At the ML-DFT (r2SCAN) level, HfTlF5 in P-43m shows a Debye temperature from the first moment of the phonon density of states of 451 K.

At the ML-DFT (r2SCAN) level, Y6RuTe2 in P-62m shows a real dielectric function ε1(633 nm) of -0.7.

According to ML-r²SCAN+rVV10, Zr5SnS2 in I4/mmm has an average interband ε₂ between 800 and 2500 nm of 39.2.

At the ML-DFT (r2SCAN) level, InMg2LiF8 in Cmmm shows a zero-point energy of 55.9 meV/atom.

At the ML-DFT (r2SCAN) level, BRhO2 in P63/mmc shows an Im ε_inter at ħω = 1.25 eV of 2.99.

At the ML-r²SCAN+U level, Lu2MnS2O14Te2 in P-1 shows a hole DOS effective mass of 11.2 m_0.

According to ML-DFT (r2SCAN), BiBaO2Br in Cmcm has an αh of 6.7.

According to ML-r²SCAN+rVV10 with HSE06 band edges, LiB3O5(210) (Pna21) with a MnF2(110) (P42/mnm) overlayer has a band offset CBM(film) − CBM(substrate) of -1.70 eV.

At the ML-r²SCAN+rVV10 level, the interface between AgMg(110) and HfSi(210) (FeB type) (remark: this method failed a lab check) shows a work of adhesion (capped at twice the metal surface energy) of 2.04 J/m2.

According to ML-DFT (r2SCAN), ScGaN2 in Pmc21 has a max. polar LO freq. of 768 cm-1.

According to ML-r²SCAN+rVV10, Ag33CuInSr22 in Pmma has an Im ε_inter at ħω = 1 eV of 31.0.

At the ML-DFT (r2SCAN) level, PdVTa2 in P4/mmm shows an Im ε_inter at ħω = 1 eV of 42.6.

At the ML-DFT (r2SCAN) level, Ba2MnPd4As3 in P-4m2 shows a Fermi velocity vF (rms) of 3.76 ×10⁵ m/s.

At the ML-r²SCAN+U level, RhFeNiO4 in P-1 shows a ΔE to next CB (same spin) of 0.03 eV.

At the ML-DFT (r2SCAN) level, PtCr12Ge3 in Pmmm shows a ρλ product along the best axis of 21.4 ×10⁻¹⁶ Ω m².

According to ML-DFT (r2SCAN), CoAl3S6 in R-3 has an elastic stiffness constant C12 of 55 GPa.